Estimated by a model fitted to DFT

1. 3C-SiC, Ge on Si's site next to Sn on Si's site: ML-estimated HSE06 binding energy, neutral complex from neutral partners -0.1 eV